Estimates for ideal, clean interfaces

1. Nb(110) on Mg-ended MgB2(0001) (aluminium diboride structure): estimated r2SCAN+rVV10 (remark: this method has passed no lab check, and failed one on pairs that react) work of separation 2.86 J/m²
2. hexagonal Sc5Ge3(10-10)/cubic barium stannate (110): estimated r2SCAN+rVV10 (remark: this method failed a lab check: work of separation) work of separation 4.45 J/m²
3. cubic Co2FeAl(111)/hexagonal Sc5Ge3(0001): estimated r2SCAN+rVV10 work of separation 3.52 J/m²
4. cubic lutetium monosulfide (100)/tetragonal CaZnF4(101): estimated r2SCAN+rVV10 (remark: this method failed a lab check: work of separation) work of separation 1.52 J/m²
5. cubic YAg(110)/orthorhombic Ge2ON2(110): estimated r2SCAN+rVV10 (remark: this method failed a lab check: work of separation) work of separation 3.22 J/m²
6. cubic PtAl(110)/rhombohedral nickel subsulfide (01-12): estimated r2SCAN+rVV10 work of separation 2.72 J/m²
7. tetragonal molybdenum disilicide (101)/hexagonal tungsten diselenide (0001): estimated r2SCAN+rVV10 (remark: this method failed a lab check: work of separation) work of separation 0.43 J/m²
8. cerium(111) on top of vanadium disilicide (0001): estimated r2SCAN+rVV10 (remark: this method has passed no lab check, and failed one on pairs that react) work of separation 3 J/m²
9. cubic ZrMo2(111)/hexagonal carbon(0001): estimated r2SCAN+rVV10 work of separation 1.22 J/m²
10. trigonal selenium(10-10)/cubic potassium hydride (110): estimated r2SCAN+rVV10 work of separation 0.77 J/m²
11. P21/m MoTe2(001) on Pmmm KAuO2(001): estimated r2SCAN+rVV10 (remark: this method failed a lab check: work of separation) work of separation 0.26 J/m²
12. cubic Cu3Au(110)/hexagonal pentatitanium trisilicide (10-10): estimated r2SCAN+rVV10 work of separation 3.79 J/m²
13. cubic niobium(100)/hexagonal rhenium(10-10): estimated r2SCAN+rVV10 work of separation 5.07 J/m²
14. I4/mcm Fe2B(001) on Pm-3m Sc3InN(100): estimated r2SCAN+rVV10 work of separation 3.22 J/m²
15. Fm-3m Al(100) on Fm-3m MnS(100): estimated r2SCAN+rVV10 (remark: this method failed a lab check: work of separation) work of separation 0.81 J/m²
16. tetragonal NbRu(101)/tetragonal zinc antimonate (100): estimated r2SCAN+rVV10 (remark: this method failed a lab check: work of separation) work of separation 4.45 J/m²
17. trigonal tantalum hemicarbide (0001)/tetragonal Cu2ZnSiTe4(103): estimated r2SCAN+rVV10 (remark: this method failed a lab check: work of separation) work of separation 2.62 J/m²
18. hexagonal terbium(10-11)/cubic LiGa(111): estimated r2SCAN+rVV10 work of separation 1.74 J/m²
19. orthorhombic bismuth vanadate (010)/tetragonal hafnium oxide (001): estimated r2SCAN+rVV10 work of separation 1.5 J/m²
20. hexagonal tantalum digermanide (10-11)/cubic copper tantalum sulfide (100): estimated r2SCAN+rVV10 (remark: this method failed a lab check: work of separation) work of separation 0.85 J/m²
21. cubic lanthanum tristannide (100)/monoclinic Pt3Si(110): estimated r2SCAN+rVV10 work of separation 2.78 J/m²
22. tetragonal tantalum arsenide (103)/rhombohedral PtTe(0001): estimated r2SCAN+rVV10 work of separation 0.67 J/m²
23. Fd-3m PrPt2(100) on Pm-3m AuZn(111): estimated r2SCAN+rVV10 work of separation 2.84 J/m²
24. cubic YIr2(100)/orthorhombic calcium stannate (100): estimated r2SCAN+rVV10 (remark: this method failed a lab check: work of separation) work of separation 2.34 J/m²